Na2Li3AuO4 (P21/c) / ML-DFT (r2SCAN) / effective hole mass 3.08 mₑ